Estimates, from a fitted model

Columns: ML-estimated electron effective mass [m₀]; ML-estimated heat of formation [eV/atom]; ML-estimated fundamental gap [eV]; ML-estimated volume per atom [Å³]
Sr2ZnSe3 0.34 -1.79 2.80 27.0